amorphous 45SnO2-29ZnO-26HfO2 (mol%) by ML-r²SCAN+rVV10 (remark: a learned potential made the glass) => ΔEf -2.3 eV/atom
bilayer of CoTe by ML-r²SCAN+rVV10 (remark: this method failed a lab check) => interlayer separation energy 0.37 J/m^2
CrLa4Se5 in I4/m by ML-r²SCAN+rVV10 => bulk modulus 69 GPa
KBe4Tl3In4Cl16 in P21/m by ML-r²SCAN+rVV10 => estimated band-gap energy 3.7 eV